Estimates from a network trained on simulations for possibly hypothetical materials (not simulated directly).

1. junction between Ba<sub>x</sub>Pb<sub>1−x</sub>ZrO<sub>3</sub> (x = 0.5) and Ba<sub>0.5</sub>Ca<sub>0.5</sub>Zr<sub>0.25</sub>Hf<sub>0.75</sub>O<sub>3</sub> on Ba<sub>0.5</sub>Sr<sub>0.5</sub>HfO<sub>3</sub>(001): an ML model of a dielectric-dependent hybrid+SOC (remark: this method failed a lab check) electron barrier from the first layer into the second 0.7 eV
2. junction between sodium tantalate and K<sub>0.5</sub>Na<sub>0.5</sub>Ta<sub>0.5</sub>Nb<sub>0.5</sub>O<sub>3</sub> on Ba<sub>0.5</sub>Pb<sub>0.5</sub>Zr<sub>0.25</sub>Sn<sub>0.75</sub>O<sub>3</sub>(001): an ML model of a dielectric-dependent hybrid+SOC (remark: this method failed a lab check) electron barrier from the first layer into the second -0.6 eV
3. junction between SrSn<sub>x</sub>Ti<sub>1−x</sub>O<sub>3</sub> (x = 0.25) and LaGa<sub>x</sub>Sc<sub>1−x</sub>O<sub>3</sub> (x = 0.5) on SrTiO<sub>3</sub>(001): an ML model of a dielectric-dependent hybrid+SOC (remark: this method failed a lab check) electron barrier from the first layer into the second 2.9 eV
4. NaSbO3/YInO3 on KNbO3(001): an ML model of a dielectric-dependent hybrid+SOC (remark: this method failed a lab check) electron barrier from the first layer into the second 2.8 eV
5. junction between lead hafnate and strontium hafnate on LaSc<sub>0.5</sub>In<sub>0.5</sub>O<sub>3</sub>(001): an ML model of a dielectric-dependent hybrid+SOC (remark: this method failed a lab check) electron barrier from the first layer into the second 1.7 eV
6. junction between yttrium scandate and NaTa<sub>x</sub>Nb<sub>1−x</sub>O<sub>3</sub> (x = 0.75) on NdGaO<sub>3</sub>(001): an ML model of a dielectric-dependent hybrid+SOC (remark: this method failed a lab check) electron barrier from the first layer into the second -3.0 eV
7. junction between Ba<sub>0.5</sub>Pb<sub>0.5</sub>Zr<sub>0.5</sub>Sn<sub>0.5</sub>O<sub>3</sub> and lanthanum lutetium oxide on PbTiO<sub>3</sub>(001): an ML model of a dielectric-dependent hybrid+SOC (remark: this method failed a lab check) electron barrier from the first layer into the second 2.6 eV
8. Ba0.5Sr0.5TiO3/KNbO3 on SrTiO3(001): an ML model of a dielectric-dependent hybrid+SOC (remark: this method failed a lab check) electron barrier from the first layer into the second -0.6 eV